Estimated by a model fitted to DFT

crystal & functional & remark & interfacial work of separation [J m⁻²] \\
\hline
film of hexagonal Ho(10$\bar{1}$1) on hexagonal WB$_{2}$(0001) & estimated r2SCAN+rVV10 & - & 3.93 \\
film of hexagonal V$_{2}$AlC(0001) on rhombohedral CaSnF$_{6}$(01$\bar{1}$2) & estimated r2SCAN+rVV10 & this method failed a lab check: work of separation & 2.69 \\